Q: What does ML-r2SCAN, quasi-harmonic to first order give for Ba3Si2Ge4O15 (space group Ama2)?
A: The mean linear thermal expansion coefficient at 300 K from r2SCAN is 6.6 ×10⁻⁶ K⁻¹.

Task: estimate the ML-r2SCAN+rVV10 result for orthorhombic V<sub>6</sub>GeMo<sub>10</sub>AsS<sub>6</sub> (space group Immm).
Answer: average linear thermal expansion coefficient at 300 K 8.2 ×10⁻⁶ K⁻¹